monoclinic WPb2O6(1 1 0) (space group #15)
functional: ML-r2SCAN+U
predicted gap at face: 1.96 eV

tetragonal BaAg2SnSe4(1 0 0) (space group #121)
functional: ML-r2SCAN+rVV10
predicted gap at face: 0.36 eV

monoclinic Sm2Ge2O7(3 1 -1) (space group #12)
functional: ML-DFT-r2SCAN
remark: 4f levels left out
predicted gap at face: 4.15 eV

Ca4BaS5 (space group I-4m2), (001) surface
functional: ML-DFT-r2SCAN
predicted gap at face: 2.53 eV

hexagonal Sr3Cr2WO9(10-10) (space group #194)
functional: ML-r2SCAN+U
predicted gap at face: 1.40 eV

WTeO6 (space group Amm2), (010) surface
functional: ML-DFT-r2SCAN
predicted gap at face: 1.54 eV

tetragonal MgBeZn2Se4(1 0 2) (space group #121)
functional: ML-r2SCAN+rVV10
predicted gap at face: 2.70 eV

AgV3O8 (space group P21/m), (10-1) surface
functional: ML-DFT-r2SCAN
predicted gap at face: 0.89 eV

Sn3(SO4)2 (space group P21/c), (001) surface
functional: ML-DFT-r2SCAN
predicted gap at face: 4.12 eV

HfTa2Ni4Sb4 (space group I-42m), (101) surface
functional: ML-DFT-r2SCAN
predicted gap at face: 0.06 eV

monoclinic RhP2(1 1 0) (space group #15)
functional: ML-DFT-r2SCAN
predicted gap at face: 0.12 eV

tetragonal CaF2(1 1 0) (space group #136)
functional: ML-DFT-r2SCAN
predicted gap at face: 6.82 eV